Machine-learning estimates, not calculations

At the ML-r2SCAN+rVV10 level, the Ni3Si(110)/CaMgC2O6(10-11) interface (remark: this method failed a lab check: work of separation) shows a W_sep of 0.96 J/m2. At the ML-r2SCAN+rVV10 level, the Ge2Sb2Te5(0001)/hexagonal CdS(0001)B interface shows a W_sep of 0.4 J/m2. According to ML-r2SCAN+rVV10, the SnO2(100)/Bi2Al4O9(100) interface has a W_sep of 0.48 J/m2. At the ML-r2SCAN+rVV10 level, P63/mmc Mg(10-11) on Pnma Li3PO4(100) (remark: this method failed a lab check: work of separation) shows a W_sep of 0.43 J/m2. According to ML-r2SCAN+rVV10, P42/nmc Nb4O5(201) on P63/mmc Pt2Si3(0001) has a W_sep of 1.96 J/m2. According to ML-r2SCAN+rVV10, the rhombohedral MoS2(0001)/OsAs2(010) interface has a W_sep of 0.43 J/m2. At the ML-r2SCAN+rVV10 level, the NiSi2(110)/Ti3InN(100) interface shows a W_sep of 2.93 J/m2. At the ML-r2SCAN+rVV10 level, the PrOI(001)/RbDyS2(0001) interface shows a W_sep of 0.14 J/m2. At the ML-r2SCAN+rVV10 level, the TaAs2(20-1)/PtAl(110) interface shows a W_sep of 2.31 J/m2. According to ML-r2SCAN+rVV10, the Pt(110)/PdGa(100) interface has a W_sep of 3.74 J/m2. At the ML-r2SCAN+rVV10 level, Pna21 CdP2(100) on Fd-3m C(110) shows a W_sep of 1.96 J/m2. At the ML-r2SCAN+rVV10 level, the Bi3Se4(0001)/AlP(110) interface (remark: this method failed a lab check: work of separation) shows a W_sep of 0.89 J/m2.